monoclinic Te3 Ti1 Zn2 (22-1) surface in Cc, no. 9
functional: ML-r²SCAN+rVV10
surface energy per unit area: 0.5 J m⁻²

monoclinic Rb2 S6 U1 Y2 in C2/m, no. 12
functional: ML-r²SCAN+rVV10
effective mass of electrons: 10 m_0